# Machine-learning estimates for possibly hypothetical materials

ML-r²SCAN+U predicts that Mg13Cd2Zn3Cu3O21 [Cm, #8] has a mean atomic volume of 9.8 Å^3/atom.